Calculated results with some random noise added

Crystal, Space group, System, Functional, Remark, Result
α-Al2O3, R-3c, Cl on O's site next to Zr on Al's site, approximate HSE, -, transition level above valence band (+1/0) 5.9 eV
ordered Hf₀.₅Zr₀.₅O₂, "Pc, monoclinic", "pair made of a La-for-Hf substitution and H in an interstitial position (La_Hf–Hᵢ), compositionally ordered alloy", approximate HSE, the host may rearrange around La_Hf–H_i(+2), transition level above valence band (+2/+1) 0.26 eV
quartz (silica), "P3₂21, trigonal", pair made of a Ge-for-Si substitution and a N-for-O substitution (Ge_Si–N_O), approximate HSE, -, transition level above valence band (0/-1) 3.81 eV
MgO (magnesium oxide), "Fm3̄m, cubic", pair made of a F-for-O substitution and an O-site vacancy (F_O–V_O), approximate HSE, at or just beyond a band edge in HSE06, transition level above valence band (+1/0) 7.08 eV
4H-SiC, P63mc, F on C's site next to interstitial F, approximate HSE, at or just beyond a band edge in HSE06, transition level above valence band (0/-1) 3 eV
wurtzite GaN, P63mc, C on Ga's site next to F on N's site, approximate HSE, the host may rearrange around C_Ga–F_N(-1); at or just beyond a band edge in HSE06, transition level above valence band (0/-1) 3.04 eV
argutite (germania), -, pair made of a N-for-O substitution and a Si-for-Ge substitution (N_O–Si_Ge), approximate HSE, N_O–Si_Ge(+5) may not be converged; N_O–Si_Ge(+4) has rearranged away from the named sites, transition level above valence band (+5/+4) 0.47 eV
diamond (carbon), -, pair made of a substitutional S dopant and a substitutional S dopant (S_C–S_C), approximate HSE, -, transition level above valence band (+1/0) 3.08 eV
polar orthorhombic hafnia, "Pca2₁, orthorhombic", pair made of a F-for-O substitution and a Zr-for-Hf substitution (F_O–Zr_Hf), approximate HSE, some electrons of F_O–Zr_Hf(-3) may be the host's own, transition level above valence band (0/-3) 5.69 eV
diamond-cubic Ge, Fd-3m, In on Ge's site next to N on Ge's site, approximate HSE, -, transition level above valence band (0/-1) 0.85 eV
beta-gallium(III) oxide, "C2/m, monoclinic", oxygen divacancy (V_O–V_O), approximate HSE, v_O–v_O(+4) has rearranged away from the named sites, transition level above valence band (+4/+2) 2.45 eV
cubic Y2O3, Ia-3, Si on Y's site next to interstitial O, approximate HSE, -, transition level above valence band (-1/-3) 5.51 eV
monoclinic ZrO2, P21/c, F on O's site next to a vacancy of O, approximate HSE, at or just beyond a band edge in HSE06, transition level above valence band (-1/-2) 5.23 eV
wurtzite AlN, P63mc, Mg on Al's site next to a vacancy of Al, approximate HSE, Mg_Al–v_Al(-4) may not be converged; Mg_Al–v_Al can rearrange into a lower defect, transition level above valence band (-3/-4) 3.83 eV
wurtzite zinc oxide, -, pair made of an In-for-Zn substitution and a Zn-site vacancy (In_Zn–V_Zn), approximate HSE, -, transition level above valence band (+1/0) 0.51 eV
zinc-blende Si₀.₅Ge₀.₅, -, "pair made of a Sb-for-Si substitution and a Ge-site vacancy (Sb_Si–V_Ge), compositionally ordered alloy", approximate HSE, Sb_Si–v_Ge(+1) can rearrange into a lower defect; Sb_Si–v_Ge(0) can rearrange into a lower defect; Sb_Si–v_Ge can rearrange into a lower defect; at or just beyond a band edge in HSE06, transition level above valence band (+1/0) -0.36 eV